Learned estimates of DFT results for materials that may not exist (not simulated directly):

a PbTiO₃/KNbO₃ heterostructure on PbHf₀.₇₅Sn₀.₂₅O₃(001) was studied in an ML model of a dielectric-dependent hybrid with spin–orbit coupling (remark: this method failed a lab check), where its ΔE_v (PbTiO₃ relative to KNbO₃) equals 0.74 eV.

β-Sc2O3/β-In0.25Ga1.75O3 on β-Al0.25Ga1.75O3(010) was studied in an ML model of a dielectric-dependent hybrid with spin–orbit coupling (remark: this method failed a lab check), where its ΔE_v (β-Sc₂O₃ relative to β-In₀.₂₅Ga₁.₇₅O₃) equals 0.16 eV.